# Approximate values from a learned model for materials that may not exist (not simulated directly)

## amorphous Si28.3Te4Hf1O66.7
ML-r2SCAN with HSE06's shift results
remark: a learned potential made the glass; this method failed a lab check
estimated Tauc gap: 5.0 eV

## amorphous Si71Ti20Ca9 oxide
ML-r2SCAN with HSE06's shift results
remark: a learned potential made the glass; this method failed a lab check
estimated Tauc gap: 4.8 eV

## amorphous Si19.7Ca16.5Al3.1O60.6
ML-r2SCAN with HSE06's shift results
remark: a learned potential made the glass; this method failed a lab check
estimated Tauc gap: 6.4 eV

## amorphous AsTeSe (atomic ratio As:Te:Se = 14:8:78)
ML-r2SCAN with HSE06's shift results
remark: a learned potential made the glass; this method failed a lab check
estimated Tauc gap: 1.3 eV